Machine-learning estimates, not calculations

[ML-estimated HSE06] α-Al2O3, Nb on the Al site beside Ga substituting for Al: complex binding energy for total charge -3 = 0.13 eV
[ML-predicted HSE06] beta-Ga2O3, nearest-neighbour configuration of a single Ga vacancy and the Cr_i defect: complex binding energy with E_F at the conduction band's bottom = 2.54 eV
[ML-HSE06] rock-salt MgO, Sr at a site normally held by Mg adjacent to Ge substituting for Mg: binding energy for Ge_Mg(0) + Sr_Mg(0) → Ge_Mg–Sr_Mg(0) = 0.21 eV
[ML-estimated HSE06] wurtzite GaN, C-on-Ga substitution as a nearest neighbour of an interstitial Ga atom: binding energy (positive if they attract) (C_Ga(+1) + Ga_i(+1) → C_Ga–Ga_i(+2)) = 3.26 eV
[estimated HSE06] monoclinic ZrO2, Sr on Zr's site next to interstitial O: binding energy for Sr_Zr(-2) + O_i(0) → Sr_Zr–O_i(-2) = 0.62 eV
[ML-HSE06] 4H-SiC, nearest-neighbor pair of interstitial Cr and As at a Si site: charge-neutral pair binding energy = 0.9 eV
[surrogate HSE06] fluorite CaF2, nearest-neighbour configuration of substitutional Sr on the Ca site and a vacancy left by a missing Ca atom: neutral complex dissociation energy = 0.53 eV
[ML-estimated HSE06] hafnon, HfSiO4, Mg_Si substitutional defect next to substitutional Ge on the Hf site: complex binding energy for total charge +2 = 0.8 eV
[surrogate HSE06] zinc-blende GaAs, Ga on the As sublattice as a nearest neighbour of the Cr interstitial: Fermi-level-dependent binding energy at mid-gap = 1.49 eV
[ML-predicted HSE06] rutile SnO2, one Mo atom in place of a host Sn atom directly beside an interstitial C atom: binding energy (positive if they attract) (Fermi level at the conduction band's bottom) = 1.35 eV
[ML-predicted HSE06] baddeleyite-type HfO2, F_i-Fe_i complex: binding energy (positive if they attract) (between neutral defects) = 2.9 eV
[ML-HSE06] zinc-blende ZnSe in F-43m, Te_Se substitutional defect and F at a site normally held by Se side by side: binding energy (positive if they attract) (between neutral defects) = 0.29 eV
[ML-estimated HSE06] wurtzite AlN in P63mc, nearest-neighbor pair of an extra, interstitial Li atom and substitutional Li on the Al sublattice: binding energy with the Fermi level at the conduction band's bottom = 1.85 eV
[ML-HSE06] diamond cubic Si in Fd-3m, nearest-neighbor pair of indium in place of one silicon atom and beryllium in place of one silicon atom: binding energy of the pair in charge state -2 = 0.43 eV
[ML-predicted HSE06] rutile TiO2, nearest-neighbor pair of Si at a Ti site and substitutional Ge on the Ti sublattice: pair binding energy (Ge_Ti(0) + Si_Ti(0) → Ge_Ti–Si_Ti(0)) = 0 eV
[surrogate HSE06] wurtzite ZnO, Ba_Zn-Cl_O pair: binding energy (Fermi level at mid-gap) = 0.03 eV
[ML-predicted HSE06] bixbyite In2O3 in Ia-3, Be on In's site next to interstitial vanadium (V, which isn't a vacancy): pairing energy (energy released on pairing) for E_F = E_v + E_g/2 = 2.54 eV
[surrogate HSE06] rhombohedral LaAlO3, Ca_Al substitution next to Ti substituting for Al: binding energy at E_F = mid-gap = 0.25 eV
[ML-HSE06] orthorhombic Si2N2O, substitutional As on the N site directly beside substitutional Ni on the Si site: binding energy (positive if they attract) (As_N(0) + Ni_Si(-3) → As_N–Ni_Si(-3)) = 1.06 eV
[surrogate HSE06] quartz-type GeO2, Br_O substitution paired with Sr on the Ge site: pair binding energy for a Fermi level at the host's own trapped hole's level = 0.72 eV
[ML-predicted HSE06] germanium, Si on Ge's site next to interstitial Ni: pair binding energy for a Fermi level at the valence band's top = 0.1 eV
[surrogate HSE06] α-quartz SiO2, zinc in place of one silicon atom beside iron in place of one silicon atom: pair binding energy (Fe_Si(-1) + Zn_Si(-1) → Fe_Si–Zn_Si(-2)) = 0.16 eV
[estimated HSE06] hexagonal La2O3, nearest-neighbor pair of a missing O atom and Fe in place of one La atom: binding energy of the neutral pair = 1.97 eV
[ML-HSE06] molybdenite (MoS2) in P63/mmc, Be-on-Mo substitution next to H at an interstitial site: binding energy with pair and constituents neutral = 1.96 eV